{"compound": "IrSiO4", "space_group": "Pmma", "system": "(100) surface", "method": "ML-r2SCAN", "work function [eV]": 6.91}